Estimated by a model fitted to DFT

lead(111) on top of yttrium orthovanadate (100) / ML-r2SCAN+rVV10 (remark: this method failed a lab check: a work of adhesion's change between two substrates) / work of separation: 0.4 J/m²
Pm-3n Mo3Ge(100) on Pm-3m LaCd(100) / ML-r2SCAN+rVV10 / work of separation: 3 J/m²
Pbcn W2C(111) on Immm Na2PtO2(011) / ML-r2SCAN+rVV10 (remark: this method failed a lab check: work of separation) / work of separation: 1.4 J/m²
P-6m2 NbN(10-11) on P4/mmm CuAu(101) / ML-r2SCAN+rVV10 / work of separation: 3.1 J/m²
Pnma chrome carbide (001)/Fm3̄m rhodium(100) / ML-r2SCAN+rVV10 / work of separation: 6 J/m²
Pm3̄m barium zirconate (100)/R3̄m KSmS₂(0001) / ML-r2SCAN+rVV10 / work of separation: 0.6 J/m²
P4/mmm NbRu(101)/F4̄3m gallium phosphide (110) / ML-r2SCAN+rVV10 (remark: this method failed a lab check: work of separation) / work of separation: 2.9 J/m²
I4/mmm diplatinum silicide (100)/Pm3̄m strontium zirconate (100) / ML-r2SCAN+rVV10 (remark: this method failed a lab check: work of separation) / work of separation: 1.2 J/m²
R3̄m bismuth(0001)/R3̄m LaCuO₂(011̄2) / ML-r2SCAN+rVV10 (remark: this method failed a lab check: work of separation) / work of separation: 0.4 J/m²
P6₃/mmc thulium(0001)/R3̄m KLaO₂(0001) / ML-r2SCAN+rVV10 (remark: this method failed a lab check: work of separation) / work of separation: 0.4 J/m²
Pnma Ru₄Si₃(001)/Fm3̄m aluminum(100) / ML-r2SCAN+rVV10 / work of separation: 3.3 J/m²
I4₁/amd yttrium disilicide (001)/Pm3̄m Ti₃AlC(100) / ML-r2SCAN+rVV10 / work of separation: 2.6 J/m²
P4/mbm Ta3B2(110) on C2/m CuAl(001) / ML-r2SCAN+rVV10 / work of separation: 3.8 J/m²
Ce(111) on V-ended SrVO3(001) (cubic perovskite structure) / ML-r2SCAN+rVV10 (remark: this method has passed no lab check, and failed one on pairs that react) / work of separation: 3 J/m²
Pm3̄m HfRu(110)/Fm3̄m tantalum carbide (100) / ML-r2SCAN+rVV10 / work of separation: 3.4 J/m²
Fm3̄m yttrium dihydride (110)/R3̄m RbSmO₂(0001) / ML-r2SCAN+rVV10 (remark: this method failed a lab check: work of separation) / work of separation: 0.2 J/m²